Machine-learning estimates, not calculations

| compound | space group | system | method | remark | result |
|---|---|---|---|---|---|
| diamond cubic Si | Fd-3m | Ag on Si's site next to interstitial Cr | estimated HSE | - | binding energy (positive if they attract) (Ag_Si(0) + Cr_i(+1) → Ag_Si–Cr_i(+1)) 1.03 eV |
| 4H-SiC | P63mc, No. 186 | nearest-neighbor Sc(Si)–Ag(C) pair | estimated HSE | shallow levels aren't counted | transition level above valence band (+1/0) 0.92 eV |
| θ-Al2O3 | C2/m | Hf on Al's site next to Li on Al's site | surrogate HSE | shallow levels aren't counted | transition level below conduction band (+1/0) 5.91 eV |
| baddeleyite-type HfO2 | - | nearest-neighbor Mn(i)–F(i) pair | ML-HSE | - | binding energy (positive if they attract) (Fermi level at mid-gap) 0.79 eV |
| ordered Hf0.5Zr0.5O2 | Pc, No. 7 | nearest-neighbor Ca(Hf)–Be(Zr) pair, an ordered alloy | ML-HSE | - | binding energy (positive if they attract) (Be_Zr(-2) + Ca_Hf(-2) → Be_Zr–Ca_Hf(-4)) -0.28 eV |
| wurtzite GaN | P63mc | Ge on Ga's site next to interstitial Co | estimated HSE | - | binding energy (positive if they attract) (Fermi level at the conduction band's bottom) -0.36 eV |